Approximate values from a learned model for materials that may not exist (not first-principles results).

| Crystal | Functional | Remark | Result |
|---|---|---|---|
| SrZrO3/PbTiO3 heterojunction grown on BaTiO3(001) | an ML model of a dielectric-dependent hybrid + SOC | this method failed a lab check | valence band lineup (SrZrO3 measured from PbTiO3) -1.60 eV |
| KTaO3/BaxPb1−xHfO3 (x = 0.5) heterojunction grown on KNbO3(001) | an ML model of a dielectric-dependent hybrid + SOC | this method failed a lab check | valence band lineup (KTaO3 measured from Ba0.5Pb0.5HfO3) -0.73 eV |
| LaxY1−xScO3 (x = 0.5)/BaSnxTi1−xO3 (x = 0.25) heterojunction grown on Ba0.5Sr0.5Zr0.25Ti0.75O3(001) | an ML model of a dielectric-dependent hybrid + SOC | this method failed a lab check | valence band lineup (La0.5Y0.5ScO3 measured from BaSn0.25Ti0.75O3) -0.04 eV |
| β-AlInxGa1−xO3 (x = 0.5)/β-Al0.75In0.5Ga0.75O3 heterojunction grown on β-Al0.5In0.25Ga1.25O3(010) | an ML model of a dielectric-dependent hybrid + SOC | this method failed a lab check | valence band lineup (β-AlIn0.5Ga0.5O3 measured from β-Al0.75In0.5Ga0.75O3) -0.09 eV |
| YScO3/K0.5Ag0.5Ta0.5Nb0.5O3 heterojunction grown on KTaO3(001) | an ML model of a dielectric-dependent hybrid + SOC | this method failed a lab check | valence band lineup (YScO3 measured from K0.5Ag0.5Ta0.5Nb0.5O3) -0.36 eV |
| Ba0.5Pb0.5SnO3/KNbO3 on BaZr0.5Sn0.5O3(001) | an ML model of a dielectric-dependent hybrid + SOC | this method failed a lab check | valence band lineup (Ba0.5Pb0.5SnO3 measured from KNbO3) -0.30 eV |
| La0.5Bi0.5Al0.75Sc0.25O3/Ba0.5Pb0.5Hf0.75Ti0.25O3 heterojunction grown on BaHf0.75Sn0.25O3(001) | an ML model of a dielectric-dependent hybrid + SOC | this method failed a lab check | valence band lineup (La0.5Bi0.5Al0.75Sc0.25O3 measured from Ba0.5Pb0.5Hf0.75Ti0.25O3) -0.14 eV |
| Ba0.5Pb0.5Hf0.5Ti0.5O3/BaHfxSn1−xO3 (x = 0.5) heterojunction grown on BaSnO3(001) | an ML model of a dielectric-dependent hybrid + SOC | this method failed a lab check | valence band lineup (Ba0.5Pb0.5Hf0.5Ti0.5O3 measured from BaHf0.5Sn0.5O3) 0.92 eV |
| LaGaxIn1−xO3 (x = 0.25)/KNbO3 heterojunction grown on NdScO3(001) | an ML model of a dielectric-dependent hybrid + SOC | this method failed a lab check | valence band lineup (LaGa0.25In0.75O3 measured from KNbO3) 0.02 eV |
| BaxSr1−xTiO3 (x = 0.5)/BaxCa1−xZrO3 (x = 0.5) heterojunction grown on BaTiO3(001) | an ML model of a dielectric-dependent hybrid + SOC | this method failed a lab check | valence band lineup (Ba0.5Sr0.5TiO3 measured from Ba0.5Ca0.5ZrO3) 0.80 eV |
| Ba0.5Sr0.5Zr0.25Sn0.75O3/YScO3 heterojunction grown on BaSnO3(001) | an ML model of a dielectric-dependent hybrid + SOC | this method failed a lab check | valence band lineup (Ba0.5Sr0.5Zr0.25Sn0.75O3 measured from YScO3) -0.68 eV |
| PbHfO3/KTaO3 on BaSn0.5Ge0.5O3(001) | an ML model of a dielectric-dependent hybrid + SOC | this method failed a lab check | valence band lineup (PbHfO3 measured from KTaO3) 0.89 eV |
| KTaxNb1−xO3 (x = 0.5)/PbZrxTi1−xO3 (x = 0.75) heterojunction grown on KTaO3(001) | an ML model of a dielectric-dependent hybrid + SOC | this method failed a lab check | valence band lineup (KTa0.5Nb0.5O3 measured from PbZr0.75Ti0.25O3) -0.97 eV |
| LaYO3/BiInxY1−xO3 (x = 0.5) heterojunction grown on PrScO3(001) | an ML model of a dielectric-dependent hybrid + SOC | this method failed a lab check | valence band lineup (LaYO3 measured from BiIn0.5Y0.5O3) -0.88 eV |
| β-Al0.25In0.5Ga1.25O3/β-(AlxGa1−x)2O3 (x = 0.375) heterojunction grown on β-Al1.25In0.25Ga0.5O3(001) | an ML model of a dielectric-dependent hybrid + SOC | this method failed a lab check | valence band lineup (β-Al0.25In0.5Ga1.25O3 measured from β-Al0.75Ga1.25O3) 0.30 eV |
| SrxPb1−xHfO3 (x = 0.5)/LaAlxY1−xO3 (x = 0.25) heterojunction grown on SrTiO3(001) | an ML model of a dielectric-dependent hybrid + SOC | this method failed a lab check | valence band lineup (Sr0.5Pb0.5HfO3 measured from LaAl0.25Y0.75O3) 0.75 eV |